Calculated results with some random noise added

Se substituting for P and the Be-on-In substitution on neighbouring sites in ZB InP was studied in approximate HSE06, where its binding energy of the neutral pair equals 2.1 eV.

Zn on the Ga sublattice in the first coordination shell of Li substituting for Ga in wurtzite GaN was studied in approximate HSE06 (remark: the host may rearrange around Li_Ga–Zn_Ga(+1); a lower state of Li_Ga–Zn_Ga(+1) may be missing; the host may rearrange around Li_Ga–Zn_Ga(0)), where its ε(+1/0) referenced to the valence band edge equals 0.72 eV.

N substituting for C and N at a site normally held by C on neighbouring sites in 4H-SiC (P63mc) was studied in approximate HSE06, where its binding energy (positive if they attract) (N_C(+1) + N_C(+1) + 2 e⁻ → N_C–N_C(0)) equals 0.18 eV.

A complex of an empty O lattice site and the Sb-on-Sn substitution at nearest-neighbour separation in rutile SnO2 was studied in approximate HSE06, where its binding energy (positive if they attract) (Fermi level at the valence band's top) equals -1.2 eV.

Within approximate HSE06, W replacing a Hf atom paired with Zr at a Hf site in monoclinic HfO2 (P21/c) is found to have a stabilization energy of the pair in W_Hf(+1) + Zr_Hf(0) → W_Hf–Zr_Hf(+1) of 0.07 eV.

B in place of one Be atom next to a F_O substitution in α-BeO was studied in approximate HSE06 (remark: B_Be–F_O(-3) can rearrange into a lower defect; B_Be–F_O can rearrange into a lower defect), where its complex binding energy for total charge -3 equals 2.4 eV.

Tellurium in place of one silicon atom paired with a carbon atom at an interstitial site in silicon was studied in approximate HSE06 (remark: the host may rearrange around Te_Si–C_i(+1)), where its binding energy associated with Te_Si(+1) + C_i(0) → Te_Si–C_i(+1) equals 1.27 eV.

The As_Si-F_i pair in SiGe, ordered as zinc blende (the real alloy is random) was studied in approximate HSE06 (remark: As_Si–F_i(+2) can rearrange into a lower defect), where its +2/0 ionization level above the VBM equals -0.05 eV.

A missing oxygen atom in hafnon, HfSiO4 was studied in approximate HSE06, where its +2/0 level, VBM-referenced equals 3.28 eV.

Substitutional As on the Si sublattice next to interstitial O in α-quartz SiO2 was studied in approximate HSE06, where its energy lowering upon pairing, As_Si(+1) + O_i(0) → As_Si–O_i(+1) equals 0.31 eV.

Within approximate HSE06, the In vacancy beside Si substituting for In in bixbyite In2O3 (Ia-3) (remark: the host may rearrange around Si_In–v_In(+3); v_In(+2) can rearrange into a lower defect; the host may rearrange around v_In(+2)) is found to have a binding energy for E_F pinned at the host's own trapped hole's level of 1.05 eV.

Within approximate HSE06, N on the O sublattice with the N_O substitutional defect as its nearest neighbour in InGaZnO4 (P2/m) (an ordered alloy) is found to have a +2/+1 level, VBM-referenced of 1.98 eV.

The As_Te substitutional defect immediately neighbouring Cl occupying one Te site in cubic CdTe was studied in approximate HSE06, where its neutral-state association energy equals 1.52 eV.

The +2 state of interstitial Mg atoms in β-Si3N4 was studied in approximate r2SCAN, where its diffusion barrier (along [0 0 1]) equals 0.08 eV.

Within approximate HSE06, the C_O-C_O complex in alpha-Al2O3 (R-3c) (remark: a level of C_O–C_O may be missing) is found to have an energy lowering upon pairing, C_O(0) + C_O(0) → C_O–C_O(0) of 3.65 eV.

The +1 state of Ru in interstitial configuration in Sc2O3 (Ia-3) (bixbyite, unpaired electrons: 1) was studied in approximate r2SCAN, where its migration barrier (in all three dimensions) equals 1.68 eV.